Estimated by a model fitted to DFT

Formula, Symmetry, System, Theory, Result
zinc-blende GaAs, F-43m, Ga-site Si paired with Ga-site Na, surrogate DFT-HSE06, "pair binding energy (neutral pair from neutral constituents, positive if bound) 1.74 eV"
hexagonal GaN, -, vacancy on the N sublattice paired with Ga-site K, ML-estimated DFT-HSE06, "pair binding energy ((K_Ga–V_N)^••• from K_Ga^× + V_N^•••, positive if bound) 2.72 eV"
HfO2, Pca21, Re on Hf's site next to Ti on Hf's site, ML-predicted DFT-HSE06, "pair binding energy (neutral pair from neutral constituents, positive if bound) 0.46 eV"
4H-SiC, -, Si-site Bi paired with C-site B, ML-estimated DFT-HSE06, "pair binding energy ((B_C–Bi_Si)′′ from B_C′ + Bi_Si′, positive if bound) -0.18 eV"
diamond cubic Si, Fd-3m, P on Si's site next to interstitial Mn, ML-estimated DFT-HSE06, "pair binding energy ((P_Si–Mn_i)^•• from P_Si^• + Mn_i^•, positive if bound) -0.32 eV"
wurtzite AlN, P63mc, C on Al's site next to O on N's site, estimated DFT-HSE06, "pair binding energy (Fermi energy at the conduction band edge, positive if bound) 3.17 eV"
A-type La2O3, -, vacancy on the O sublattice paired with La-site B, ML-predicted DFT-HSE06, "pair binding energy ((B_La–V_O)^••• from B_La^• + V_O^••, positive if bound) 0.55 eV"
bixbyite In2O3, Ia-3, O on In's site next to interstitial In, ML-DFT-HSE06, "pair binding energy (neutral pair from neutral constituents, positive if bound) 4.34 eV"
zinc-blende BAs, -, As-site S paired with As-site F, estimated DFT-HSE06, "pair binding energy ((F_As–S_As)^• from F_As^× + S_As^•, positive if bound) 0.77 eV"
theta-Al2O3, -, Al-site Nb paired with O-site Ga, ML-estimated DFT-HSE06, "pair binding energy (neutral pair from neutral constituents, positive if bound) 2.43 eV"
β-Ga2O3, C2/m, Cr interstitial paired with O-site P, ML-estimated DFT-HSE06, "pair binding energy (neutral pair from neutral constituents, positive if bound) 2.04 eV"
h-BN, P63/mmc, B-site Mg paired with N-site Ga, ML-predicted DFT-HSE06, "pair binding energy ((Ga_N–Mg_B)^••• from Ga_N^•• + Mg_B^•, positive if bound) 4.5 eV"
m-ZrO2, -, K interstitial paired with Zr-site Al, ML-predicted DFT-HSE06, "pair binding energy ((Al_Zr–K_i)^× from Al_Zr′ + K_i^•, positive if bound) 0.97 eV"
tetragonal SrTiO3, I4/mcm, B on Ti's site next to Ge on Sr's site, surrogate DFT-HSE06, "pair binding energy (neutral pair from neutral constituents, positive if bound) 1.77 eV"
InGaZnO4, P2/m, "In-site Li paired with Ga-site Hf, ordered alloy phase", surrogate DFT-HSE06, "pair binding energy (neutral pair from neutral constituents, positive if bound) 2.83 eV"
zinc-blende InP, F-43m, In-site Ti paired with P on the In site, estimated DFT-HSE06, "pair binding energy ((P_In–Ti_In)^× from P_In^× + Ti_In^×, positive if bound) 0.31 eV"
CuAu-type InGaAs2, -, "Na interstitial paired with Ga-site Y, ordered alloy phase", ML-DFT-HSE06, "pair binding energy (neutral pair from neutral constituents, positive if bound) 0.1 eV"
zinc-blende GaP, F-43m, B on Ga's site next to C on P's site, ML-DFT-HSE06, "pair binding energy ((B_Ga–C_P)′ from B_Ga^× + C_P′, positive if bound) -0.19 eV"
diamond-cubic Ge, Fd-3m, K interstitial paired with a substitutional As atom, estimated DFT-HSE06, "pair binding energy (Fermi energy at mid-gap, positive if bound) -0.27 eV"
molybdenite (MoS2), P63/mmc, Mo-site Ti paired with S-site As, ML-DFT-HSE06, "pair binding energy ((As_S–Ti_Mo)^× from As_S^× + Ti_Mo^×, positive if bound) 0.43 eV"
zircon-type HfSiO4, -, Cl interstitial paired with a vacancy on the Hf sublattice, ML-predicted DFT-HSE06, "pair binding energy (Fermi energy at mid-gap, positive if bound) 3.96 eV"
Si2N2O, Cmc21, N-site F paired with Si-site B, ML-predicted DFT-HSE06, "pair binding energy ((B_Si–F_N)′′′ from B_Si′ + F_N′′, positive if bound) -1.61 eV"
zinc-blende CdTe, F-43m, Cd-site In paired with Te-site Br, ML-estimated DFT-HSE06, "pair binding energy ((Br_Te–In_Cd)^•• from Br_Te^• + In_Cd^•, positive if bound) -0.28 eV"
rutile GeO2, P42/mnm, Sc on Ge's site next to Sc on Ge's site, ML-predicted DFT-HSE06, "pair binding energy ((Sc_Ge–Sc_Ge)^• from Sc_Ge^× + Sc_Ge^•, positive if bound) 1.1 eV"